Crystal & Symmetry & Case & Theory & Remark & Result \\
\hline
CaCdSi2P4 & R3 & - & ML-r2SCANh & without LO-TO splitting & top optical phonon 507 cm-1 \\
Ti2Sn3Cu & I4/mmm & - & ML-r²SCAN & - & estimated band gap 0.00 eV \\
Mg8Cu2Sn & C2/m & - & ML-r²SCAN & - & energy of formation -0.04 eV/atom \\
Ag2Fe4S7 & P2_1 & (10-2) surface & ML-r²SCAN & - & ionization energy 5.93 eV \\
CaPd8Pt4 & I4/mmm & - & ML-r²SCAN & - & plasma frequency 3.98 eV \\
Li2Pd3Pt & C2/m & - & ML-r²SCAN & - & energy of formation -0.37 eV/atom \\
amorphous SrTiO3 on Si & - & - & ML-r2SCAN with hybrid band edges & a learned potential made the glass; this method failed a lab check & electron barrier 1.18 eV \\
Na3As & P6_3/mmc & (10-10) surface & ML-RPBE & - & adsorption energy of O by RPBE 0.71 eV \\
K4Ba2SrBi7O21 & Pmma & (001) surface & ML-r²SCAN & - & surface energy 0.84 J/m2 \\
Sr2InSe4 & P-1 & - & ML-r2SCAN and r2SCAN+rVV10 & - & static permittivity 11.7 \\
Pb(111) in contact with Ta2O5(111) & - & - & ML-r2SCAN+rVV10 with HSE06 band edges & - & electron barrier 0.88 eV \\
BaCa2La2HfO8 & Imma & Na(Ba) center & ML-r2SCAN with HSE06 band edges & further charges may be stable & transition level above valence band (0/-1) 0.85 eV \\
glassy Si–Sn–Al–Ga–O (10.1 at.% Si, 10.1 at.% Sn, 9.7 at.% Al, 6.1 at.% Ga and 64 at.% O) & - & - & ML-r²SCAN & a learned potential made the glass & static dielectric constant 8.9 \\
La6Fe5Ag & Immm & - & ML-r²SCAN & - & estimated band gap 0.00 eV \\
LaCuAgIn & F-43m & (112) surface & ML-PBEsol & - & surface energy 0.99 J/m2 \\
BaCaY2S5 & P2_1/m & - & ML-HSE06 & - & electronic permittivity 5.15 \\